An isolated Ir impurity in zinc metal (Zn) (P63/mmc) was studied in ML-r2SCAN+rVV10, where its dissolution energy from the elemental solute equals -0.44 eV.

BeSc (Pm-3m) was studied in ML-r2SCAN meta-GGA, where its plasma frequency ωp equals 5.05 eV.

CaO10V4 (P-1) was studied in ML-r2SCAN+U, where its predicted band gap equals 0.89 eV.

Within ML-r2SCAN meta-GGA, a (211)-oriented AlMn7P2 surface (P4/mmm) is found to have an E_surf of 1.43 J/m2.

Al on Zn's site in Zn4TeSe3 (P-43m) (in the growth that favours it most) was studied in ML-r2SCAN+rVV10 with HSE06 band edges (remark: further charges may be stable), where its formation energy for EF in the middle of the band gap equals -0.09 eV.

Within ML-HSE06 hybrid DFT, Nb2O15P4 (P-1) is found to have an optical permittivity ε_opt of 2.93.

Within ML-r2SCAN meta-GGA, Mg2V2CdO8 (R-3m) is found to have an average linear thermal expansivity at T = 300 K of 10.5 ppm/°C.

P4/nmm BaHI(001) on P21/m Zn3Mo2O9(101) was studied in ML-r2SCAN+rVV10 with HSE06 band edges, where its valence band step from the substrate to the film equals 1.52 eV.

PbZrO3/BaHf0.75Sn0.25O3, (001) orientation, at the in-plane lattice constant of SrTiO3 was studied in an ML model of a dielectric-dependent hybrid + SOC (remark: this method failed a lab check), where its valence band step from the second layer to the first layer equals 1.34 eV.

Zn3O2S (Cc) was studied in ML-r2SCAN+rVV10, where its effective mass of holes equals 1.30 m0.

K0.5Na0.5NbO3/CaZrO3 on LaScO3(001) was studied in an ML model of a dielectric-dependent hybrid + SOC (remark: this method failed a lab check), where its conduction band step from the first layer to the second layer equals 2.61 eV.

Within ML-r2SCAN meta-GGA, Ag2AuZn6 (Immm) is found to have a formation energy of -0.02 eV per atom.

A Va_O center in iron sesquioxide (Fe2O3) (Pbcn) was studied in ML-r2SCAN with HSE06 band edges (remark: further charges may be stable), where its ε(0/+) − Ev equals 2.37 eV.

a (001)-oriented O4RaSn3 surface (Pmc21) was studied in ML-r2SCAN meta-GGA, where its E_surf equals 0.30 J/m2.

Within ML-r2SCAN+rVV10, a (01-18)-oriented AsSnTe3 surface (R3m) is found to have an E_surf of 0.32 J/m2.

Within ML-r2SCAN with HSE06's shift, non-crystalline (SiO2)0.829(Y2O3)0.105(ZrO2)0.066 (remark: a learned potential made the glass; this method failed a lab check) is found to have a predicted Tauc bandgap Eg of 6.13 eV.

Within ML-r2SCAN+rVV10, TaON(100) [P21/c] on top of Ni2Si(100) [Pnma] (remark: this method failed a lab check) is found to have an interface separation energy of 1.96 J/m2.

Within ML-HSE06 hybrid DFT, non-crystalline Ga18S82 (at.%) (remark: a learned potential made the glass) is found to have a predicted band gap (tail states excluded) of 2.36 eV.

Bi4FeMgO8 (R-3c) (at 300 K) was studied in ML-r2SCAN+U, where its isotopically pure lattice thermal conductivity equals 2.05 W/(m K).

the interface between ZrO1.45N0.36 and 1L MoS2 was studied in ML-r2SCAN with hybrid band edges (remark: a learned potential made the glass; this method failed a lab check), where its conduction band step from the semiconductor to the insulator equals 1.61 eV.

C5H4CoN3O (Pnma) was studied in ML-r2SCAN+rVV10, where its elastic shear modulus equals 10.1 GPa.

Within ML-r2SCAN meta-GGA, GaPd3Sc (Cmcm) is found to have a predicted band gap of 0.00 eV.

NiIr2HfAg (P4/mmm) was studied in ML-r2SCAN meta-GGA, where its predicted band gap equals 0.00 eV.

Within ML-r2SCAN with HSE06 band edges, a Se_Al center in silver aluminum diselenide (AgAlSe2) (I-42d) (remark: further charges may be stable) is found to have an ε(0/+) − Ev of 0.74 eV.